These calculated values have been blurred a little, so none is exact

* HfO2 (Pca21), Ta_Hf substitutional defect with Al substituting for Hf as its nearest neighbour: approximate HSE06 neutral-state association energy 4.12 eV